Compound, Theory, Interfacial energy [J m-2]
film of gold on indium arsenide (110), ML-r2SCAN, 0.51
film of Rh₂Si on Ga₂AsSb(110), ML-r2SCAN, 0.68
film of nickel monoaluminide on 3C-SiC(100), ML-r2SCAN, 2.05
film of magnesium on indium arsenide (100), ML-r2SCAN, -0.39
ReO3 on c-BN(110), ML-r2SCAN, -1.01
film of cobalt aluminide on gallium antimonide (110), ML-r2SCAN, 1.33
film of WRh₃ on β-Ga₂O₃(2̄01), ML-r2SCAN, 2.22
film of LaPb₃ on gallium nitride (0001̄), ML-r2SCAN, 0.89
film of rhenium monosilicide on AlGaN₂(101̄0), ML-r2SCAN, 1.90
film of lanthanum tristannide on Cd₂SeTe(001), ML-r2SCAN, -0.54
film of V₃Pt on gallium antimonide (100), ML-r2SCAN, 1.03
film of nitinol on aluminum arsenide (001), ML-r2SCAN, 0.50
film of PdPb₂ on In₂AsP(001), ML-r2SCAN, 0.60
Sc2Sb on BAs(001), ML-r2SCAN, -0.14
film of α-FeSi₂ on 4H-SiC(0001̄), ML-r2SCAN, 1.46
film of ditantalum boride on cadmium selenide (0001), ML-r2SCAN, 1.00
film of lanthanum monotelluride on silicon(111), ML-r2SCAN, 0.60
film of dinickel boride on boron arsenide (001), ML-r2SCAN, 1.39
film of nickel arsenide on diamond(111), ML-r2SCAN, 3.46
film of MgAu on gallium phosphide (110), ML-r2SCAN, 0.80
film of Ni₃Sn₄ on silicon(100), ML-r2SCAN, 0.73
film of palladium on gallium phosphide (100), ML-r2SCAN, -1.42
ZrOs2 on AlP(110), ML-r2SCAN, 0.70
film of RuZn₃ on 3C-SiC(100), ML-r2SCAN, 1.62
HfH2 on 6H-SiC(000-1), ML-r2SCAN, 1.98
MoIr on SiGe(110), ML-r2SCAN, 0.47
film of IrGa on aluminum phosphide (110), ML-r2SCAN, 0.62
film of Ti₅Sn₃ on germanium(100), ML-r2SCAN, 0.05
film of scandium monogermanide on beryllium telluride (110), ML-r2SCAN, -0.14
film of dicobalt silicide on boron phosphide (001), ML-r2SCAN, 1.66
film of Ta₃Au on gallium antimonide (110), ML-r2SCAN, 0.87
film of PdGa on gallium phosphide (110), ML-r2SCAN, 1.11